CaP6N12H4 in P2_1 was studied in ML-G0W0 with spin-orbit coupling, where its predicted bandgap equals 6.90 eV.

amorphous Si27.6La7Y4.3O39.1N22 was studied in an ML model of a learned potential, where its ρ equals 3.79 g/cm^3.

Zn2Ir13 in P-1 was studied in ML-r²SCAN, where its plasma frequency equals 3.70 eV.

Within ML-r2SCAN+rVV10, CoScTe in F-43m (calculated at 300 K) is found to have a phonon thermal conductivity of the isotopically pure crystal of 18.2 W/mK.

Within ML-r2SCAN+rVV10, K2PuI4Br2 in C2/m is found to have a hole effective mass of 1.51 m₀.

Iron diffusing interstitially in Hf3Sc3Mn34Fe30 in Pm (path: the easiest) was studied in ML-r2SCAN on a learned potential's paths, where its diffusion barrier equals 0.71 eV.

Within ML-r²SCAN, Ta3ReC2 in P4mm is found to have a predicted bandgap of 0.00 eV.

niobium tetraiodide in C2/m was studied in ML-r2SCAN and r2SCAN+rVV10, where its static ε_r equals 10.1.